Approximate values: calculated results with some random noise added.

Checked the approximate HSE (5-/3-) charge transition level above the VBM for Ta on Hf's site next to a vacancy of O in HfZrO4 (Pc, an ordered alloy) (remark: some electrons of Ta_Hf–v_O(-5) may be the host's own; Ta_Hf–v_O(-5) may not be converged) and got 5.44 eV.
Using approximate HSE, we find that the (2-/0) charge transition level below the CBM for the H–H complex (H$_{\mathrm{i}}$–H$_{\mathrm{i}}$) in monoclinic HZO (HfZrO$_4$) (Pc, an ordered alloy) is about 2.2 eV.
For the segregation energy relative to the bulk of the selenium impurity in a cavity of the amorphous Ti$_{0.50}$(Si,Ge)0.50 overlayer at its contact with the Si$_{0.5}$Ge$_{0.5}$ substrate (site 1, neighbouring 1 Ti, 4 Ge and 4 Si, sample 3), approximate r2SCAN (Ansatz, on VASP's structure, k points: 4) yields about -1.55 eV.
The E$_c$(Ge) - E$_c$(Si) for the interface of Ge on Si(001), according to approximate r²SCAN, is about 0.3 eV.
